| Compound | Space group | Case | Functional | Remark | Result |
|---|---|---|---|---|---|
| β-Al0.25In0.25Ga1.5O3/β-In0.25Ga1.75O3 interface on a (001) β-Al0.5In0.5GaO3 substrate | - | - | an ML model of a dielectric-dependent hybrid+SOC | this method failed a lab check | CBM of β-In0.25Ga1.75O3 relative to β-Al0.25In0.25Ga1.5O3 -0.2 eV |
| LiAlO2 | R-3m | - | ML-r²SCAN | - | average linear thermal expansion coefficient at room temperature 14 10⁻⁶/K |
| Al5As4 | I4/m | (101)-oriented surface | ML-r²SCAN+rVV10 | - | WF 4.4 eV |
| In0.375Ga0.625As0.8125P0.1875/Al0.1875Ga0.8125As on GaAs0.75P0.25(001) | - | - | ML-HSE06+SOC | this method failed a lab check | VBM of In0.375Ga0.625As0.8125P0.1875 relative to Al0.1875Ga0.8125As 0.2 eV |
| Ta2MnGe2Pd14Au4 | P-3 | - | ML-r²SCAN | - | shear modulus μ 47 GPa |
| K2GdIrO6 | Fm-3m | - | ML-r²SCAN | - | K0 120 GPa |
| film of cuprite Cu2O(110) on TiO2(112) (I4_1/amd) | - | - | ML-r²SCAN+rVV10 | this method failed a lab check | interfacial work of separation 1.0 J/m2 |
| Zr2Cu2NiPd | Imm2 | - | ML-r²SCAN | - | Drude plasma frequency 3.8 eV |
| a-CaInON (38.9 at.% Ca, 9.7 at.% In, 47.3 at.% O and 4.1 at.% N) | - | - | ML-r²SCAN | a learned potential made the glass | zero-frequency dielectric constant 15 |
| crystalline NiOs on amorphous HfO2 with 4.5 O/nm² between them | - | - | ML-r²SCAN | a learned potential made the glass | work of adhesion Wad for rigid separation 2.1 J/m2 |
| InFeWO6 | P-31c | - | ML-r²SCAN+rVV10, averaged at 300 K | - | average hole effective mass 4 m₀ |
| AgScSe2 | R3m | temperature: 300 | ML-r²SCAN | - | Tr(κL)/3 of the isotopically pure material at room temperature (BTE, r2SCAN functional) 1.1 W/mK |
| P-6m2 WC(10-11) on P21/c NdSe2(100) | - | - | ML-r²SCAN+rVV10 | this method failed a lab check | interfacial work of separation 1.9 J/m2 |
| La2PtGa10 | I4/mmm | Ga migration by the vacancy mechanism, path: the easiest | ML-r²SCAN on a learned potential's paths | - | migration energy barrier 0.3 eV |
| Ti5Si3(10−10) with a Ru(0001) overlayer | - | - | ML-r²SCAN+rVV10 | this method failed a lab check | interfacial work of separation 5.0 J/m2 |
| monolayer TiS3 on graphite | - | - | ML-r²SCAN+rVV10 with HSE06 band edges | this method failed a lab check | electron barrier height 0.3 eV |
| C10H8N4S | P3221 | neutral N vacancy, N-rich | ML-r²SCAN | - | formation enthalpy 1.3 eV |
| ScTaO4 | P2/c | - | ML-HSE06 | without LO-TO splitting | highest Γ-point phonon frequency 840 cm^-1 |
| PrGa3Te2S10 | Aea2 | (100) surface | ML-r²SCAN+rVV10 | - | specific surface energy 0.3 J/m2 |
| CdSe | P6_3mc | F dopant on a Se site (FSe), in the growth regime where the defect forms most readily | ML-r²SCAN+rVV10 with HSE06 band edges | further charges may be stable | formation energy ΔEf with the Fermi level at the center of the bandgap 0.7 eV |
| Sc2Te3 | Immm | - | ML-r²SCAN+rVV10 | - | electron band mass 0.5 m₀ |
| HfIr3 on InP(001) | - | - | ML-r²SCAN with HSE06 band edges | this method failed a lab check | electron barrier height 0.4 eV |
| TiC | Fm-3m | neutral C vacancy (VC), C-rich chemical potentials | ML-r²SCAN | - | formation enthalpy 0.8 eV |
| CrRhFe6 | P4/mmm | - | ML-r²SCAN | - | estimated band gap 0.0 eV |
| Sb(01-12)/ML SnSe2 | - | - | ML-r²SCAN+rVV10 | - | work of adhesion W_adh for rigid separation 0.4 J/m2 |
| MoNiAs2 | P6_3/mmc | - | ML-r²SCAN | - | shear modulus μ 90 GPa |
| TiMn2FeAs4 | P-6m2 | - | ML-r²SCAN | - | shear modulus μ 55 GPa |
| ClF3 | Pnma | - | ML-r²SCAN+rVV10 | - | electron band mass 3 m₀ |
| orthorhombic SrSnO3(010) contacted by L10 MnPt(001) | - | - | ML-r²SCAN+rVV10 with HSE06 band edges | this method failed a lab check | electron barrier height 0.3 eV |
| Gd2Mo2O7 | Fd-3m | Gd migration by the vacancy mechanism, charge: 3, path: the easiest | ML-HSE06 on a learned potential's paths | - | migration energy barrier 2.4 eV |
| HoCuS2 | Pnma | Zr dopant on a Ho site (ZrHo) | ML-DD-RSH-CAM | further charges may be stable; 4f levels left out | (1+/0) level relative to the valence band maximum 2.1 eV |
| Rb2HfAs2S6 | P-3 | Rb vacancy (VRb) | ML-DD-RSH-CAM | further charges may be stable | (0/1-) level relative to the valence band maximum 0.6 eV |